## C4H4O4Ba (#14)
ML-r2SCAN+rVV10 results
electron effective mass: 4.3 m0

## KCrTeO6 (#149)
ML-DFT (r2SCAN) results
electron effective mass: 17.9 m0

## RaGaAlSe4 (#125)
ML-r2SCAN+rVV10, without spin-orbit coupling, over all directions results
electron effective mass: 0.34 m0

## Ca3Ga2O6 (#139)
ML-DFT (r2SCAN) results
electron effective mass: 0.44 m0

## Pb2ZrTiO8 (#13)
ML-r2SCAN, without spin-orbit coupling, over all directions results
electron effective mass: 0.58 m0

## C12H12F4N2Pt (#2)
ML-r2SCAN+rVV10 results
electron effective mass: 5.1 m0

## Ba4Ge5Si3O20 (P1), carriers: electrons
ML-HSE06 with spin-orbit coupling where it matters, over all directions results
electron effective mass: 0.50 m0

## La2Au2PuO4Se2 (#139)
ML-DFT (r2SCAN) results
electron effective mass: 11.3 m0

## Sc4AlN5 (#36)
ML-DFT (r2SCAN) results
electron effective mass: 0.46 m0

## KPaO2Se (#99)
ML-DFT (r2SCAN) results
electron effective mass: 16.7 m0

## Zn3BeO4 (#160)
ML-DFT (r2SCAN) results
electron effective mass: 0.30 m0

## ZnPd3O7 (#62)
ML-DFT (r2SCAN) results
electron effective mass: 1.47 m0

## Cs2Pt(BrO3)6 (#148)
ML-DFT (r2SCAN) results
electron effective mass: 15.3 m0

## Ba18Si3Te3Se7S2 (#5)
ML-r2SCAN+rVV10 results
electron effective mass: 0.72 m0

## Bi16Zr7TiO40 (#8)
ML-DFT (r2SCAN) results
electron effective mass: 0.54 m0

## CaYAuTe2Se (#63)
ML-r2SCAN+rVV10 results
electron effective mass: 0.61 m0